AgCd2AlSe4 (space group I-42m), Cd vacancy, in the growth that favours it most by ML-r2SCAN+rVV10 with HSE06 band edges (remark: further charges may be stable) → formation energy with Fermi level in mid gap 1.35 eV
CdMnFeBr6 (space group P42nm) by ML-r2SCAN+U → mean electron effective mass 0.76 electron masses
Nb (space group P6/mmm), dilute Au solute by ML-r2SCAN → heat of solution from its element -0.66 eV
Rh(001) on an YVO4(110) substrate by ML-r2SCAN+rVV10 (remark: this method failed a lab check) → work of separation 1.26 J/m²